Estimated by a model fitted to DFT

Cu2HgSiSe4(110) covered by InGaN2(110) [wurtzite (10-10)] by ML-predicted r2SCAN+rVV10 => ideal work of separation 0.88 J/m2
zirconium monotelluride (11-20) covered by niobium phosphide (101) by ML-predicted r2SCAN+rVV10 => ideal work of separation 2.27 J/m2
yttrium orthoaluminate (001) covered by Nb5Te4(110) by ML-predicted r2SCAN+rVV10 (remark: this method failed a lab check: work of separation) => ideal work of separation 0.69 J/m2
Fm-3m Au(110) on Fm-3m NaF(100) by ML-predicted r2SCAN+rVV10 (remark: this method failed a lab check: work of separation) => ideal work of separation 0.44 J/m2
tin(100) covered by LaZn(110) by ML-predicted r2SCAN+rVV10 => ideal work of separation 1.84 J/m2
Ti4O5(100) covered by Co2AlSi2(0001) by ML-predicted r2SCAN+rVV10 => ideal work of separation 2.52 J/m2
CaAg(001) covered by sodium(100) by ML-predicted r2SCAN+rVV10 => ideal work of separation 0.79 J/m2
silver indium selenide (110) covered by yttrium monosilicide (010) by ML-predicted r2SCAN+rVV10 (remark: this method failed a lab check: work of separation) => ideal work of separation 1.56 J/m2
Pm-3n Nb3Pt(100) on P42/nmc HfO2(100) by ML-predicted r2SCAN+rVV10 (remark: this method failed a lab check: work of separation) => ideal work of separation 2.72 J/m2
Na(110) on MoO2(010) (tugarinovite structure) by ML-predicted r2SCAN+rVV10 (remark: this method has passed no lab check, and failed one on pairs that react) => ideal work of separation 1.6 J/m2
Fm-3m LuS(100) on Pmc21 AlInN2(010) [wurtzite (10-10)] by ML-predicted r2SCAN+rVV10 (remark: this method failed a lab check: work of separation) => ideal work of separation 2.04 J/m2
lead fluoride (110) covered by trititanium aluminide (20-21) by ML-predicted r2SCAN+rVV10 (remark: this method failed a lab check: work of separation) => ideal work of separation 1.75 J/m2
Ba2OTe(001) covered by germanium(100) by ML-predicted r2SCAN+rVV10 => ideal work of separation 0.54 J/m2
silicon(100) covered by Nb6C5(11-1) by ML-predicted r2SCAN+rVV10 (remark: this method failed a lab check: work of separation) => ideal work of separation 2.8 J/m2
Ho2O2Se(01-11) covered by strontium nitride bromide (10-11) by ML-predicted r2SCAN+rVV10 => ideal work of separation 0.8 J/m2
cobalt(0001) coating on Ta-terminated ε-Fe2N-type ditantalum nitride (10−11) by ML-predicted r2SCAN+rVV10 (remark: this method has passed no lab check, and failed one on pairs that react) => ideal work of separation 4.65 J/m2
Ni3Sn4(20-1) covered by dihafnium sulfide (0001) by ML-predicted r2SCAN+rVV10 => ideal work of separation 3.41 J/m2
Sr4As2O(001) covered by palladium monosilicide (111) by ML-predicted r2SCAN+rVV10 (remark: this method failed a lab check: work of separation) => ideal work of separation 1.3 J/m2
RbSmO2(10-14) covered by ErMg(100) by ML-predicted r2SCAN+rVV10 (remark: this method failed a lab check: work of separation) => ideal work of separation 1.72 J/m2
zirconium monosilicide (010) covered by cadmium(10-11) by ML-predicted r2SCAN+rVV10 => ideal work of separation 1.84 J/m2
I4/mcm Hf2Si(101) on Im-3m Nb(110) by ML-predicted r2SCAN+rVV10 => ideal work of separation 3.83 J/m2
calcium(110) covered by ditantalum boride (001) by ML-predicted r2SCAN+rVV10 => ideal work of separation 2.14 J/m2
Rb2CaH4(001) covered by strontium titanate (100) by ML-predicted r2SCAN+rVV10 => ideal work of separation 0.66 J/m2
Pnma Ca2Sn(100) on I4/mmm Sr4As2O(001) by ML-predicted r2SCAN+rVV10 => ideal work of separation 1.27 J/m2
strontium bismuth tantalate (100) covered by AlGaAs2(001) [zincblende (100)] by ML-predicted r2SCAN+rVV10 => ideal work of separation 1.36 J/m2
diplatinum silicide (101) covered by vanadium(100) by ML-predicted r2SCAN+rVV10 => ideal work of separation 3.88 J/m2
P4/mcc TaTe4(110) on P42/mnm SnO2(110) by ML-predicted r2SCAN+rVV10 (remark: this method failed a lab check: work of separation) => ideal work of separation 0.43 J/m2
rhodium silicide (110) covered by actinium dihydride (110) by ML-predicted r2SCAN+rVV10 => ideal work of separation 1.76 J/m2
P4/mbm RbAlF4(111) on R-3m BaGeF6(10-10) by ML-predicted r2SCAN+rVV10 => ideal work of separation 0.42 J/m2
indium monotelluride (111) covered by ThIr5(0001) by ML-predicted r2SCAN+rVV10 => ideal work of separation 2.51 J/m2
copper niobium sulfide (110) covered by praseodymium nitride (100) by ML-predicted r2SCAN+rVV10 => ideal work of separation 0.98 J/m2
hafnium(0001) covered by BaNbO3(111) by ML-predicted r2SCAN+rVV10 => ideal work of separation 2.71 J/m2